The numbers that follow are not calculations or measurements: all are machine-learned estimates of what the specified method would give. Some random noise has been added.

As for the defect in diamond cubic silicon made by adding one niobium atom in an interstitial position to the vacancy-centred Sn4V cluster, the interstitial binding energy (relative to the existing neutral cluster and a distant neutral interstitial, positive if bound) with ML-predicted HSE comes out at about 1.6 eV.
Entry for the Mg-Li pair (MgSi–LiSi) in zincblende SiGe (F-43m, ordered alloy): ML-predicted HSE association energy (positive = bound) for neutral pair from neutral constituents = about 1.4 eV.
The value we adopt for the ML-predicted HSE interstitial-to-cluster binding energy of a vacant site bordered by two In in substitutional positions in germanium (Ge) with the H_i defect attached (remark: all defects neutral) is 1.5 eV.
For a Cr–Ag defect pair (Crᵢ–Ag_Si) in zinc-blende SiGe (ordered alloy), ML-predicted HSE gives the E_bind for neutral pair from neutral constituents (positive if bound) as 2.04 eV.
Note on Br on Ge's site next to interstitial Cu in zinc-blende SiGe (F-43m, an ordered alloy): pair binding energy (neutral pair from neutral constituents, positive if bound) with ML-predicted HSE is 1.6 eV.
